A machine-learned model estimated all of the following values to approximate the stated functional; they are not calculations or measurements. Some random noise has been added.

The short answer is that the ML-r²SCAN segregation energy for Pd at an interstitial site at the buried interface of Zr2Si (relaxed from COD 2310931)-covered Ge(111) (remark: an idealized interface) is -3.1 eV.
For a system consisting of an aluminum-for-germanium substitution next to an interstitial niobium atom in zinc-blende SiGe (atomically ordered alloy), the ML-HSE06 E_bind (> 0 is attractive) for neutral pair from neutral constituents is 1.9 eV.
The segregation energy (final minus initial energy as the dopant leaves the semiconductor interior for the best interface site) obtained with ML-r²SCAN for Zn substituting for Si at the interface between LaSi2 (ThSi2 type) and SiGe(110) (remark: an idealized interface) is -1.4 eV.
The ML-r²SCAN+rVV10 work of separation for a layer of Os(0001) on a substrate of Nb2O5(111) with 4.0 atoms of B per square nanometre sandwiched between them (remark: this method failed a lab check: a work of adhesion's change between two substrates) is 1.7 J/m².
